Compound; Space group; Case; Functional; Remark; Result
BaAgAl2Re; Imm2; -; ML-r2SCAN meta-GGA; -; free-carrier plasma frequency 3.3 eV
orthorhombic Zr7Ti2Te9Au; Cmm2; -; ML-r²SCAN+rVV10; -; free-carrier plasma frequency 1.9 eV
tetragonal ZrO2 (001) with a fcc Al (110) overlayer; -; -; ML-r²SCAN+rVV10 with HSE06 band edges; this method failed a lab check; Schottky barrier height for electrons 0.8 eV
Sc2NbCo2; Immm; (001) surface; an ML model of the study of adsorption in HSE06+D4 (starting from r²SCAN+D4's structures); -; ΔE_ads(CO) at the HSE06-D4 level -2.8 eV